Neural-network predictions for known or invented materials (not simulated directly).

Task: estimate the ML-r²SCAN+rVV10 with HSE06 band edges result for rhombohedral Bi(0001)/orthorhombic Sb₂Se₃(100) (remark: this method failed a lab check).
Answer: n-SBH 0.15 eV

Q: What does ML-r²SCAN+rVV10 with HSE06 band edges give for orthorhombic HfSi(001)/tetragonal LaOBr(001) (remark: this method failed a lab check)?
A: The n-SBH is 0.95 eV.

Q: What does ML-r²SCAN+rVV10 with HSE06 band edges give for hexagonal Ti(10-10)/SeGe₆(001) (Fddd) (remark: this method failed a lab check)?
A: The n-SBH is 0.47 eV.

Task: estimate the ML-r²SCAN+rVV10 with HSE06 band edges result for I41/amd Zr9S2(110) on Fm-3m Rb2SnCl6(111) (remark: this method failed a lab check).
Answer: n-SBH -0.24 eV

Q: What does ML-r²SCAN+rVV10 with HSE06 band edges give for Pm-3m Pd3Sn(100) on R-3m ScAlCO(10-11) (remark: this method failed a lab check)?
A: The n-SBH is 0.93 eV.

Task: estimate the ML-r²SCAN+rVV10 with HSE06 band edges result for tetragonal TiH₂(101)/cubic GaP(110) (remark: this method failed a lab check).
Answer: n-SBH 1.03 eV

Q: What does ML-r²SCAN+rVV10 with HSE06 band edges give for Pm-3m TmIn3(110) on Cm AlGa3N4(010) [wurtzite (11-20)] (remark: this method failed a lab check; 4f levels left out)?
A: The n-SBH is 1.30 eV.

Q: What does ML-r²SCAN+rVV10 with HSE06 band edges give for I4/mmm TaNi2(110) on Cmcm Ta3N5(110) (remark: this method failed a lab check)?
A: The n-SBH is 0.32 eV.